Estimated by a model fitted to DFT

Crystal; Space group; Case; Theory; Remark; Result
4H-SiC; P63mc; F replacing a C atom beside Bi replacing a C atom; estimated HSE06; shallow levels aren't counted; location of ε(+2/0) above the valence band edge 2.18 eV
2H-WS2; -; O on S's site next to Si on S's site; ML-estimated HSE06; shallow levels aren't counted; -1/-2 charge-state transition energy above the VBM 1.27 eV
alpha-quartz SiO2; P3221; Be atom at an interstitial site paired with a N interstitial; ML-estimated HSE06; shallow levels aren't counted; energy of the +2/+1 transition above the valence band top 0.4 eV
wurtzite AlN; P63mc; Be on Al's site next to Te on N's site; ML-predicted HSE06; shallow levels aren't counted; transition level above valence band (+1/0) 1.41 eV
wurtzite GaN; -; Fe-on-Ga substitution in the first coordination shell of a single O interstitial; surrogate HSE06; shallow levels aren't counted; ε(0/-2) referenced to the valence band edge 2.51 eV
rutile TiO2; -; V_O-K_i complex; ML-predicted HSE06; shallow levels aren't counted; position of the +3/+1 level above the VBM 3.06 eV
silicon; -; nearest-neighbour pair of Zn substituting for Si and a single N interstitial; ML-HSE06; shallow levels aren't counted; transition level above valence band (0/-1) 0.48 eV
wurtzite ZnO; -; beryllium on the zinc site beside arsenic on the oxygen site; ML-HSE06; shallow levels aren't counted; 0/-1 thermodynamic level (from VBM) 1.82 eV